Surrogate-model predictions

* baddeleyite-type HfO$_{2}$, F$_{\mathrm{O}}$–Ni$_{\mathrm{i}}$ pair: ML-estimated hybrid DFT (HSE06) binding energy (positive if they attract) (F_O(+1) + Ni_i(+2) → F_O–Ni_i(+3)) -0.46 eV
* cubic In$_{2}$O$_{3}$, La$_{\mathrm{In}}$–H$_{\mathrm{i}}$ pair: estimated hybrid DFT (HSE06) binding energy (positive if they attract) (between neutral defects) 0.18 eV
* orthorhombic Si$_{2}$N$_{2}$O (Cmc2$_{1}$, orthorhombic), carbon interstitial migration, -2 charge state: surrogate DFT (r2SCAN) migration barrier 1.99 eV
* alpha-Al2O3 (R-3c), Cl on O's site next to Sn on Al's site: surrogate hybrid DFT (HSE06) binding energy (positive if they attract) (Cl_O(+1) + Sn_Al(+1) → Cl_O–Sn_Al(+2)) -0.41 eV
* 4H-SiC (P6$_{3}$mc, hexagonal), Ca$_{\mathrm{C}}$–Sr$_{\mathrm{C}}$ pair: ML-predicted hybrid DFT (HSE06) (remark: shallow levels aren't counted) transition level above valence band (-1/-2) 2.32 eV
* wurtzite GaN (P6$_{3}$mc, hexagonal), Sn$_{\mathrm{Ga}}$–Ni$_{\mathrm{i}}$ pair: ML-estimated hybrid DFT (HSE06) binding energy (positive if they attract) (Fermi level at the valence band's top) -1.28 eV
* zinc-blende GaAs (F$\bar{4}$3m, cubic), C$_{\mathrm{As}}$–Y$_{\mathrm{Ga}}$ pair: ML-predicted hybrid DFT (HSE06) binding energy (positive if they attract) (C_As(-1) + Y_Ga(0) → C_As–Y_Ga(-1)) 0.31 eV
* AlN (P63mc), Ag migration by the vacancy mechanism, wurtzite, on Al's site, paired with a vacancy of Al, charge -5: estimated hybrid DFT (HSE06) migration barrier 2.35 eV